Estimated by a model fitted to DFT

We ran surrogate r2SCAN+rVV10 on the Rb₂Te (111)/LiO (0001) interface and found that its interfacial work of separation is 0.98 J m⁻².
We ran surrogate r2SCAN+rVV10 on the TaB₂ (101̄2)/LiTl (100) interface and found that its interfacial work of separation is 2.29 J m⁻².
We ran surrogate r2SCAN+rVV10 on the PdCoO₂ (011̄5)/AgAlTe₂ (101) interface (remark: this method failed a lab check: work of separation) and found that its interfacial work of separation is 1.53 J m⁻².
We ran surrogate r2SCAN+rVV10 on Pm-3m HoTl(110) on Pm-3m BaNbO3(100) and found that its interfacial work of separation is 2.38 J m⁻².
When the TiSi (110)/TaAs (103) interface is calculated with surrogate r2SCAN+rVV10, the interfacial work of separation is 2.33 J m⁻².
When R-3m Y2C(10-14) on Pm-3m RuAl(111) is calculated with surrogate r2SCAN+rVV10, the interfacial work of separation is 3.82 J m⁻².
When the DyNiSb (100)/NaRhO₂ (101̄4) interface is calculated with surrogate r2SCAN+rVV10, the interfacial work of separation is 2.24 J m⁻².
When the Au (111)/HoMg (100) interface is calculated with surrogate r2SCAN+rVV10, the interfacial work of separation is 3.28 J m⁻².
When the Nb₃Ge (111)/SmRh (111) interface is calculated with surrogate r2SCAN+rVV10, the interfacial work of separation is 3.72 J m⁻².
When the NbP (101)/Pt₂Si₃ (0001) interface is calculated with surrogate r2SCAN+rVV10, the interfacial work of separation is 2.6 J m⁻².
When the WC (101̄0)/TaN (112̄0) (P6̄2m) interface is calculated with surrogate r2SCAN+rVV10, the interfacial work of separation is 3.14 J m⁻².
When the ScB₁₂ (111)/TiW (100) [bcc (100)] interface is calculated with surrogate r2SCAN+rVV10, the interfacial work of separation is 5.65 J m⁻².